Surrogate-model predictions for possibly hypothetical materials (not first-principles results).

Calculations on O on Sr's site in SrO (P6422) with ML-DD-RSH-CAM (remark: further charges may be stable) yield an acceptor ionization energy (0/-1) of 2.69 eV.